Estimates, from a fitted model

# ML-estimated enthalpy of formation [eV/atom]; ML-estimated hardness H [GPa]; ML-estimated melting point [K]; ML-estimated volume per atom [Å³ per atom]; ML-estimated room-temperature thermal conductivity [W/mK]
Ge0.994Y0.006O2 -2.0 12.3 1435 11.4 32
WPd3 -0.07 4.36 1819 14.6 32
Ta1.236Nb0.824S3 -1.2 5.8 1809 17.7 3.7
Tl2RuF6 (#225) -2.0 1.79 747 16.7 0.9
SrOF -3.3 3.25 1600 15.0 2.7
Ru2TiAl -0.77 9.1 2209 14.0 35
FeH2 0.00 4.17 897 6.2 21
MnW2O8 (P-3m1) -2.1 5.9 1303 15.1 3.6
Rb2Y2MnTe2S4 -1.6 1.87 1370 29 1.2
SrSc2O4 -3.7 9.1 2392 12.6 4.5
Sr2Al -0.15 1.51 933 38 1.3
LiLaF4 -4.1 2.47 1183 12.8 4.1
NaC8 (#70) 0.05 13.6 1710 10.6 90
BaLi2 -0.05 0.486 573 35 12
Li2.8CuPH1.2O5.5 -2.1 4.70 1068 9.8 2.7
C3O -0.16 9.0 921 11.7 17
Mo3Ni0.1Ru0.9 0.01 7.3 2098 15.1 16
ICl5 (C2/c) -0.32 0.63 327 30 0.77
Co(BO2)2 -2.3 15.7 1655 8.6 10
Cu2S3 -0.20 2.10 892 17.4 11
Cs2Se -1.3 0.401 919 44 0.78
Rb0.8K0.2N3 (#140) -0.01 1.14 626 18.4 1.5
V2S2O9 (Fdd2) -1.9 6.3 930 11.8 4.5
Rb2NaTbCl6 -2.4 0.65 1036 30 0.9